## ZnTiBaSi3P4O20(031) (F222)
ML-r2SCAN meta-GGA results
surface energy: 1.01 J/m2

## non-crystalline Fe0.65N0.35
ML-r2SCAN meta-GGA results
remark: a learned potential made the glass; the modulus is about 15% above a fully relaxed glass's
Young's modulus: 147 GPa

## Pd2Si (0001) covered by Ag (001)
ML-r2SCAN+rVV10 results
remark: this method failed a lab check
work of separation: 2.27 J/m²

## La6O5Al (Cmmm)
ML-r2SCAN meta-GGA results
shear modulus: 50 GPa

## amorphous Ti0.9Al0.1O1.95/GaAs insulator-semiconductor interface
ML-r2SCAN with hybrid band edges results
remark: a learned potential made the glass; this method failed a lab check
electron barrier: 0.63 eV

## Mn3AgCl8 (Cmm2)
ML-r2SCAN+U+rVV10 results
formation energy: -1.30 eV/atom

## Ti4Ca2O9F2 (P-1)
ML-HSE06 hybrid DFT results
electronic permittivity: 4.04

## In2W2O5 (Immm)
ML-r2SCAN meta-GGA results
formation energy: -1.63 eV/atom

## P63/mmc V2AlC(0001) on R-3c AlF3(01-12), fit 4
ML-r2SCAN+rVV10 results
remark: this method failed a lab check
work of separation: 1.17 J/m²

## Be-doped Co at 450 K
ML-r2SCAN meta-GGA results
free energy of segregation to grain boundaries: -0.33 eV

## Ti2Co4Sn12Pt3 (R-3m)
ML-r2SCAN meta-GGA results
bulk modulus: 112 GPa

## Na4ZnCo2NiF12 (P-3m1)
ML-r2SCAN+U results
mean electron effective mass: 10.5 m_e

## In2AgRbO4 (P63/mmc)
ML-r2SCAN meta-GGA results
electronic permittivity: 4.22

## In4Rh2Ba3 (C2/m)
ML-r2SCAN meta-GGA results
shear modulus: 15.5 GPa

## Pd2Co2Te(010) (Fdd2)
ML-r2SCAN meta-GGA results
work function: 4.49 eV

## ZrTe2–1L-ZrSe2 interface
ML-r2SCAN+rVV10 with HSE06 band edges results
remark: this method failed a lab check
electron barrier: 0.26 eV

## non-crystalline germanium boron oxynitride (B/(Ge+B) = 0.13, N/(N+O) = 0.94)
ML-r2SCAN+rVV10 results
remark: a learned potential made the glass
formation energy: -0.43 eV/atom

## Rh (111)–1L-SnSe interface
ML-r2SCAN+rVV10 with HSE06 band edges results
remark: this method failed a lab check
electron barrier: 0.58 eV

## AlTl on an amorphous SiO2 substrate
ML-r2SCAN meta-GGA results
remark: a learned potential made the glass
unrelaxed work of separation: 0.18 J/m²

## LiYCuAl (F-43m)
ML-r2SCAN meta-GGA results
bulk modulus: 70 GPa

## CaSr7N3 (P3m1)
ML-r2SCAN, quasi-harmonic to first order results
mean linear thermal expansion at 300 K by r2SCAN: 14.5 10⁻⁶/K

## YTaO4 (−111) covered by Ag (001)
ML-r2SCAN+rVV10 with HSE06 band edges results
electron barrier: 1.55 eV

## FeKTl2O3 (Cmme)
ML-r2SCAN+U results
mean electron effective mass: 0.64 m_e

## Nb3Ba4O10 (Imm2)
ML-r2SCAN meta-GGA results
bulk modulus: 147 GPa

## OsB2/InP (100)
ML-r2SCAN with HSE06 band edges results
remark: this method failed a lab check
electron barrier: 0.28 eV

## Ir (100)–1L-PtS2 interface
ML-r2SCAN+rVV10 results
unrelaxed work of separation: 2.19 J/m²

## I4/mmm TiAl3(101) on Pmc21 AlGaN2(100) [wurtzite (11-20)]
ML-r2SCAN+rVV10 results
remark: this method failed a lab check
work of separation: 2.66 J/m²

## LaMg (110) deposited on rhombohedral GeTe (11-20)
ML-r2SCAN+rVV10 results
remark: this method failed a lab check
work of separation: 2.04 J/m²

## Pb9Sc2Hf3La25K6 (P-6m2)
ML-r2SCAN meta-GGA results
formation energy: -0.31 eV/atom

## RhBi2/SiGe (110)
ML-r2SCAN meta-GGA results
interface energy: 0.38 J/m²

## Fm-3m Ar(111) on Pnma Sr2Sn(100)
ML-r2SCAN+rVV10 with HSE06 band edges results
valence offset (film less substrate): -7.25 eV

## Ni3CoMg12TeO22 (P-1)
ML-r2SCAN+U results
predicted band gap: 0.70 eV